tetragonal spinel NiCr2O4 / ML-r²SCAN+U shifted to the HSE06 gap / refractive index at 589 nm (across c) 2.23
AgInSe2 in P-42_1m / ML-r²SCAN+rVV10 shifted to the HSE06 gap / refractive index at 589 nm (across c) 2.92
MgGaAlTe4 in P4/nbm / ML-r²SCAN+rVV10 shifted to the HSE06 gap / refractive index at 589 nm (across c) 3.04
WPdTiO6 in P-31c / ML-r²SCAN shifted to the HSE06 gap / refractive index at 589 nm (across c) 2.86
SrMgBiI in R-3m / ML-r²SCAN shifted to the HSE06 gap + spin-orbit coupling / refractive index at 589 nm (across c) 3.23
MgCrO3 in R-3 / ML-r²SCAN+U shifted to the HSE06 gap / refractive index at 589 nm (across c) 2.82
TlGdSe2 in R-3m / ML-r²SCAN+rVV10 shifted to the HSE06 gap / refractive index at 589 nm (across c) 3.01
La6NiGe2Te14 in P3 / ML-r²SCAN shifted to the HSE06 gap / refractive index at 589 nm (across c) 3.81
TiRhSbO6 in P4_2nm / ML-r²SCAN+U shifted to the HSE06 gap / refractive index at 589 nm (across c) 2.40
ScMnO4 in I4_1/amd / ML-r²SCAN+U shifted to the HSE06 gap / refractive index at 589 nm (across c) 2.35
YNbO4 in I41md / ML-r²SCAN shifted to the HSE06 gap / refractive index at 589 nm (across c) 2.16
RbCl2 in I4/mmm / ML-r²SCAN shifted to the HSE06 gap / refractive index at 589 nm (across c) 1.58
K2LiBi3F12 in R-3m / ML-r²SCAN shifted to the HSE06 gap / refractive index at 589 nm (across c) 1.65
BaZnPH in P3m1 / ML-r²SCAN shifted to the HSE06 gap / refractive index at 589 nm (across c) 3.40
Mg2Ti3O8 in P6_3mc / ML-r²SCAN shifted to the HSE06 gap / refractive index at 589 nm (across c) 2.26
Sr2CaIn2O6 in I4/mmm / ML-r²SCAN shifted to the HSE06 gap / refractive index at 589 nm (across c) 1.97